amorphous Si50Te23S27 by ML-r2SCAN+rVV10 (remark: a learned potential made the glass) => Young modulus 31.3 GPa
amorphous Si80Zn17Ti3 oxide by ML-r2SCAN+rVV10 (remark: a learned potential made the glass) => Young modulus 61 GPa